These calculated values have been blurred a little, so none is exact.

If approximate r²SCAN with HSE06 band edges is used for TiPdGe on GaN(0001) (remark: this method failed its lab check), the resulting p-SBH is about 2.2 eV.
With approximate r²SCAN with HSE06 band edges, the p-SBH for TiN on SiGe(001) (remark: this method failed its lab check) is 0.26 eV.
Question: For amorphous Si0.7Sn0.3O2 on GaN (remark: a learned potential made the glass), what is the hole injection barrier in approximate r²SCAN with hybrid band edges? Answer: about 2.6 eV.
When I4/mcm TiSb2(112) on R-3m RbSmS2(10-14) (remark: this method failed a lab check: a barrier's change between two metals on one substrate; 4f levels left out) is treated with approximate r²SCAN+rVV10 with HSE06 band edges, the p-SBH is 1.89 eV.
The table lists the approximate r²SCAN+rVV10 with HSE06 band edges p-SBH for pyrite-type PtAs2(100) contacted by cubic TaC(100) (remark: this method failed a lab check: a barrier's change between two metals on one substrate) as 0.48 eV.
Density functional theory with approximate r²SCAN with HSE06 band edges puts the p-SBH for the WSi2/Si(001) metal-semiconductor junction, with interfacial Zn (remark: this method failed its lab check) at about 0.8 eV.
Here the p-SBH for ferroelectric orthorhombic HfO2(110) contacted by bcc Cr(110) (remark: this method failed a lab check: a barrier's change between two metals on one substrate) is given by approximate r²SCAN+rVV10 with HSE06 band edges as about 3.6 eV.
Modelling the Sc/InP(001) metal-semiconductor junction (remark: this method failed a lab check: a barrier's change between two contacts on one III–V crystal; this method failed a lab check: a barrier's change between two nitrides or other such compounds on Si or Ge) with approximate r²SCAN with HSE06 band edges, one finds that the p-SBH is 1.45 eV.
If you need the p-SBH for TaPd3 on SiGe(110) (remark: this method failed its lab check), approximate r²SCAN with HSE06 band edges gives about -0.17 eV.
With approximate r²SCAN with HSE06 band edges, the p-SBH for the TiIr3/SiGe(001) metal-semiconductor junction (remark: this method failed its lab check) is about 0.4 eV.
The value we adopt for the approximate r²SCAN+rVV10 with HSE06 band edges p-SBH of hexagonal InN(0001)A contacted by fcc Pt(111) (remark: this method failed a lab check: a barrier's change between two metals on one substrate) is about 0.57 eV.
